# Learned estimates of DFT results (not first-principles results)

## PdSe2O5 [C2/c], (100) surface, from the bulk band edges
ML-r2SCAN+rVV10 results
ionization energy: 5.38 eV